Estimated by a model fitted to DFT

## ScNi₂(111) on a PtSb(101̄0) substrate
ML-predicted r2SCAN+rVV10 results
work of separation: 2.85 J/m²

## BaNb₄O₆(100) on a RbLuSe₂(101̄1) substrate
ML-predicted r2SCAN+rVV10 results
remark: this method failed a lab check: work of separation
work of separation: 1.08 J/m²